Estimated by a model fitted to DFT

Q: What does ML-estimated r²SCAN+rVV10 give for Au(111) on a V2C(111) substrate (remark: this method has passed no lab check, and failed one on pairs that react)?
A: The work of separation is 2.91 J/m².

Task: estimate the ML-estimated r²SCAN+rVV10 result for Ni(111) on an IrSi(011) substrate (remark: this method has passed no lab check, and failed one on pairs that react).
Answer: work of separation 3.75 J/m²

Q: What does ML-estimated r²SCAN+rVV10 give for Ca(111) on VN(001) (rock salt structure) (remark: this method has passed no lab check, and failed one on pairs that react)?
A: The work of separation is 1.56 J/m².

Q: What does ML-estimated r²SCAN+rVV10 give for hexagonal InN(11-20) with an orthorhombic ScSi(010) overlayer (remark: this method failed a lab check: work of separation)?
A: The work of separation is 2.15 J/m².

Task: estimate the ML-estimated r²SCAN+rVV10 result for cubic LuS(100) with a cubic Ir(111) overlayer.
Answer: work of separation 3.31 J/m²

Q: What does ML-estimated r²SCAN+rVV10 give for Fd-3m ZnFe2O4(111) on P-4m2 AlInAs2(100) [zincblende (110)]?
A: The work of separation is 1.42 J/m².

Q: What does ML-estimated r²SCAN+rVV10 give for La(111) on Pd2Si(11−21) (Fe2P structure) (remark: this method has passed no lab check, and failed one on pairs that react)?
A: The work of separation is 2.87 J/m².

Q: What does ML-estimated r²SCAN+rVV10 give for orthorhombic V3B4(001) with a bcc Cr(100) overlayer?
A: The work of separation is 6.37 J/m².